Estimates, from a fitted model

compound | ML-estimated band gap [electronvolts]
CeAgBiS4: 1.1
CdGa2GeS6: 3.2
AlGaMnSe4: 2.9
Dy2S0.85Se0.15O2: 4.0
Lu7RbS11: 2.2
Ba2.7Sr0.3Dy2P4S16: 3.3
CsTe2Yb (R-3m): 1.7
Ag0.4K0.6InTe2: 1.2
S6Sb3Y: 1.4
CsZn2FeCl2O3: 3.1
Gd0.85Sm0.15B66: 1.0
ClLa2O9V2: 3.4
Cd4Ga5RbTe12: 1.6
AsBe3CsNa2Sb2: 1.2
Lu0.3Er0.7VO4 (I41/amd): 3.7
Cs2Li2S4Sn: 3.2
GaAs0.77Bi0.23: 0.48
AgGe0.94Si0.06TeO6: 2.2
BaLu6Ni2O18Si3: 4.1
NaMgP0.8V0.2O4: 3.9
CsPbBr2.95Cl0.05 (Pnma): 2.4
CoOSeY: 1.0
Mg0.4Co3.6O5: 1.8
K2O4SiSr: 5.6
Rb2SnI2Cl4: 2.4
Ag2HgS6Se2: 2.0
TaN0.25P0.75O5: 4.0
NdAl3(GdO3)4: 6.4
Cd0.7125Be0.0375In2.1Te4Ag0.2: 0.9
Al8Ca12O58Si17: 7.7
ordered PbSe1.5S0.5: 0.67
Ba3FO10P3: 7.2